These calculated values have been blurred a little, so none is exact

We ran approximate HSE06 on a pair made of a lanthanum dopant on a hafnium site and copper at an interstitial site (La_Hf–Cu_i) in monoclinic hafnium oxide (P2_1/c) and found that its transition level above valence band (0/-2) is 4.74 eV.
We ran approximate HSE06 on Mn on Ga's site next to a vacancy of Ga in wurtzite GaN (P63mc) and found that its binding energy (positive if they attract) (Mn_Ga(+1) + v_Ga(0) → Mn_Ga–v_Ga(+1)) is 0.79 eV.
When a pair made of a calcium dopant on a gallium site and an indium dopant on a gallium site (CaGa–InGa) in beta-gallium oxide (C2/m) is calculated with approximate HSE06, the binding energy (positive if they attract) (Ca_Ga(0) + In_Ga(0) → Ca_Ga–In_Ga(0)) is -0.07 eV.
We ran approximate HSE06 on a pair made of a germanium dopant on an aluminum site and a silicon dopant on an aluminum site (GeAl–SiAl) in AlN (aluminum nitride) and found that its transition level above valence band (+2/0) is 3.98 eV.
When a pair made of a niobium dopant on a zirconium site and a strontium dopant on a zirconium site (NbZr–SrZr) in baddeleyite (zirconia) is calculated with approximate HSE06, the binding energy (positive if they attract) (Nb_Zr(0) + Sr_Zr(-2) → Nb_Zr–Sr_Zr(-2)) is 0.07 eV.
We ran approximate HSE06 on a pair made of a titanium dopant on a hafnium site and a silicon vacancy defect (TiHf–VSi) in hafnon (hafnium silicate) (remark: Ti_Hf–v_Si(0) can rearrange into a lower defect; the host may rearrange around Ti_Hf–v_Si(0); Ti_Hf–v_Si can rearrange into a lower defect; v_Si(0) can rearrange into a lower defect; v_Si can rearrange into a lower defect) and found that its binding energy (positive if they attract) (between neutral defects) is 0.71 eV.
When Ge on Al's site next to a vacancy of O in α-Al2O3 (R-3c) is calculated with approximate HSE06 (remark: Ge_Al–v_O can rearrange into a lower defect), the transition level above valence band (+3/+1) is 2.84 eV.
We ran approximate r²SCAN on gallium interstitial migration in cuprite cuprous oxide (Pn-3m) (q=+1) and found that its migration barrier (in all three dimensions) is 0.81 eV.
When N on O's site next to Y on Ti's site in anatase TiO2 (I41/amd) is calculated with approximate HSE06 (remark: N_O–Y_Ti(+6) may not be converged; the host may rearrange around N_O–Y_Ti(+6); the host may rearrange around N_O(+7); N_O(+7) may not be converged), the binding energy (positive if they attract) (N_O(+7) + Y_Ti(-1) → N_O–Y_Ti(+6)) is -0.16 eV.
When a pair made of a fluorine dopant on an oxygen site and hydrogen at an interstitial site (F_O–H_i) in sinoite (disilicon dinitride oxide) is calculated with approximate HSE06, the binding energy (positive if they attract) (Fermi level at the conduction band's bottom) is 0.29 eV.
We ran approximate HSE06 on a pair made of an oxygen vacancy defect and an oxygen vacancy defect (VO–VO) in MgO (magnesium oxide) and found that its transition level below conduction band (+1/0) is 2.17 eV.
When Y on La's site next to Y on La's site in hexagonal La2O3 (P-3m1) is calculated with approximate HSE06, the binding energy (positive if they attract) (Y_La(0) + Y_La(0) → Y_La–Y_La(0)) is 0.42 eV.
We ran approximate HSE06 on S on O's site in α-quartz SiO2 (P3221) (remark: S_O(+2) may not be converged; the host may rearrange around S_O(+2)) and found that its transition level below conduction band (+2/+1) is 7.98 eV.
When a pair made of a magnesium dopant on a gallium site and an arsenic vacancy defect (MgGa–VAs) in GaAs (gallium arsenide) is calculated with approximate HSE06 (remark: v_As can rearrange into a lower defect), the binding energy (positive if they attract) (between neutral defects) is 2.15 eV.
When In on Zn's site next to a vacancy of Zn in wurtzite ZnO (P63mc) is calculated with approximate HSE06, the binding energy (positive if they attract) (In_Zn(+1) + v_Zn(0) → In_Zn–v_Zn(+1)) is 0.34 eV.
We ran approximate HSE06 on a pair made of a zirconium dopant on a scandium site and an oxygen vacancy defect (ZrSc–VO) in cubic scandium oxide (Ia-3) (remark: at or just beyond a band edge in HSE06) and found that its transition level above valence band (-2/-3) is 6.54 eV.